This document contains no calculations or measurements, only machine-learned estimates of what each named method would give. Some random noise has been added.

Checked the ML-DFT-r2SCAN work of separation (relaxed, with the impurity staying on whichever surface gives the lower energy) for Bi(0001)/baddeleyite-structured ZrO2(001) with O at 2.33 monolayer coverage between film and substrate (remark: not checked against measurements) and got 0.0 J/m^2.
Within ML-r²SCAN+rVV10, the relaxed adhesion energy (work per area to split the interface, minimized over which surface keeps the impurity) for Sc-terminated ScB2(0001) covered first with N impurities at 2.7e14 cm⁻² and then with K(110) (remark: this method has passed no lab check, and failed one on pairs that react) comes to 0.9 J/m^2.
The ML-r²SCAN+rVV10 result for the relaxed separation energy per unit area of an overlayer of Ru(0001) on LaAlO3(10-10) with H at 0.29 monolayer coverage at the buried interface (remark: this method failed a lab check: a work of adhesion's change between two substrates) is about 1.0 J/m^2.
Density functional theory with ML-DFT-r2SCAN puts the separation energy per unit area (after relaxation, impurity kept on the side that minimizes the energy) for an interface holding N at 1/3 monolayer coverage between Ni(001) and tetragonal zirconia-structured HfO2(101) (remark: not checked against measurements) at 0.4 J/m^2.
Turning to a film of Ir(001) on YVO4(100) with 1.0e15 atoms/cm² of Cl at the interface (remark: this method failed a lab check: a work of adhesion's change between two substrates), the ML-r²SCAN+rVV10 relaxed separation energy per unit area amounts to about 0.6 J/m^2.
The work of separation (relaxed separated slabs minus the joined interface, per unit area, with the impurity on its preferred side) that ML-r²SCAN+rVV10 assigns to Si-terminated La2SiO5(010) coated with Au(111), with B at a dose of 1.4e15 cm^-2 at the boundary (remark: this method failed a lab check: a work of adhesion's change between two substrates) is about 1.0 J/m^2.
Going by ML-r²SCAN+rVV10, the relaxed interfacial work of separation for Mo(110) bonded to β-gallia-structured Ga2O3(100) with a sheet density of 2.8e14 Cl atoms per cm² in between (remark: this method failed a lab check: a work of adhesion's change between two substrates) should be 0.2 J/m^2.
